ML estimates for materials that may not exist.

When C5H6O3 (No. 19) is calculated with ML-r2SCAN, the isotope-pure κ_ph at T = 300 K, averaged over directions (BTE, r2SCAN) is 1.37 W/mK.
We ran ML-r2SCAN+rVV10 with HSE06 band edges on a CuPd (110) coating on KTaO3 (110) and found that its electron Schottky barrier is -0.05 eV.
When an isolated Fe impurity in Zr (zirconium) (No. 194) is calculated with ML-r2SCAN, the enthalpy of solution from the pure element is 1.05 eV.
When Ca3Mn2O6 (No. 139) is calculated with ML-r2SCAN+U+rVV10, the estimated energy band gap is 1.28 eV.
We ran ML-HSE06 + spin-orbit coupling on the GeSn (6.25% Sn)–SiGe (37.5% Ge) heterointerface, coherently strained to (001)-oriented Si (remark: this method failed a lab check) and found that its valence band offset of Ge0.9375Sn0.0625 with respect to Si0.625Ge0.375 is 0.81 eV.
We ran an ML model of a learned potential on amorphous Sr–Si–O–N (36.6 at.% Sr, 12.2 at.% Si, 31.8 at.% O and 19.5 at.% N) and found that its density (d) is 4.13 g/cm³.
We ran ML-r2SCAN+rVV10 on a cubic Cs2GeF6 (110)/cubic InAs (110) junction, lattice match 2 (remark: this method failed a lab check) and found that its work per unit area to separate the interface into two free surfaces is 0.25 J/m².
When Sn3SbF9 (No. 57) is calculated with ML-r2SCAN, the shear modulus of elasticity is 8.4 GPa.